Machine-learning estimates, not calculations

[ML-estimated r2SCAN+rVV10] Pnma NiSi(111) on I4/m Ti5Te4(100): work of separation W_sep = 1.3 J/m2
[ML-estimated r2SCAN+rVV10] TiB (210)/Sr (111) interface (remark: this method has passed no lab check, and failed one on pairs that react): work of separation W_sep = 1.79 J/m2
[ML-estimated r2SCAN+rVV10] AuZn (100)/AgScO2 (01-12) junction (remark: this method failed a lab check: work of separation): work of separation W_sep = 1.52 J/m2
[ML-estimated r2SCAN+rVV10] NbAu2 (10-11)/SrF2 (111) junction (remark: this method failed a lab check: work of separation): work of separation W_sep = 0.74 J/m2
[ML-estimated r2SCAN+rVV10] SrSe (100)/SiS2 (010) junction: work of separation W_sep = 0.2 J/m2
[ML-estimated r2SCAN+rVV10] MoB (110)/La (001) interface (remark: this method has passed no lab check, and failed one on pairs that react): work of separation W_sep = 2.78 J/m2
[ML-estimated r2SCAN+rVV10] Cu3Al (001)/Cs2S (101) junction (remark: this method failed a lab check: work of separation): work of separation W_sep = 0.6 J/m2
[ML-estimated r2SCAN+rVV10] Pt2Si (112)/WTe2 (001) junction: work of separation W_sep = 0.76 J/m2
[ML-estimated r2SCAN+rVV10] I4/m Ta4N5(001) on I4/mmm Ca4Sb2O(001) (remark: this method failed a lab check: work of separation): work of separation W_sep = 1.66 J/m2
[ML-estimated r2SCAN+rVV10] Ca(111) on HfN(001) (rock salt structure) (remark: this method has passed no lab check, and failed one on pairs that react): work of separation W_sep = 1.45 J/m2
[ML-estimated r2SCAN+rVV10] P4/nmm CuMnAs(001) on F-43m BeTe(100) (remark: this method failed a lab check: work of separation): work of separation W_sep = 1.55 J/m2
[ML-estimated r2SCAN+rVV10] Cu2CdGeTe4 (001)/ZnSnAs2 (100) junction: work of separation W_sep = 1.24 J/m2
[ML-estimated r2SCAN+rVV10] CoSn (0001)/ZnAs (001) junction (remark: this method failed a lab check: work of separation): work of separation W_sep = 2.27 J/m2
[ML-estimated r2SCAN+rVV10] Mg2Si (110)/HfS3 (001) junction: work of separation W_sep = 0.82 J/m2
[ML-estimated r2SCAN+rVV10] BiTi8O7 (010)/NdRhO3 (001) junction (remark: this method failed a lab check: work of separation): work of separation W_sep = 3.01 J/m2
[ML-estimated r2SCAN+rVV10] Mg (10-10)/ZnSiO3 (100) junction (remark: this method failed a lab check: work of separation): work of separation W_sep = 2.31 J/m2
[ML-estimated r2SCAN+rVV10] ThSe (100)/Nb3Au (100) junction: work of separation W_sep = 2.27 J/m2
[ML-estimated r2SCAN+rVV10] P63/mmc Ta4AlC3(0001) on F-43m GaAs(111)B (remark: this method failed a lab check: work of separation): work of separation W_sep = 3.37 J/m2
[ML-estimated r2SCAN+rVV10] PtCoO2 (01-12)/Sm2O2Te (103) junction (remark: this method failed a lab check: work of separation): work of separation W_sep = 1.51 J/m2
[ML-estimated r2SCAN+rVV10] V6Si5 (010)/PdHg (101) junction: work of separation W_sep = 2.77 J/m2
[ML-estimated r2SCAN+rVV10] TiH2 (101)/SrSb2O6 (11-20) junction (remark: this method failed a lab check: work of separation): work of separation W_sep = 2.61 J/m2
[ML-estimated r2SCAN+rVV10] Sr2NI (10-14)/BaSnO3 (110) junction: work of separation W_sep = 0.9 J/m2
[ML-estimated r2SCAN+rVV10] Ta2C (0001)/CdSiAs2 (110) junction (remark: this method failed a lab check: work of separation): work of separation W_sep = 3 J/m2
[ML-estimated r2SCAN+rVV10] TaB2 (10-11)/Xe (111) junction (remark: this method failed a lab check: work of separation): work of separation W_sep = 0.26 J/m2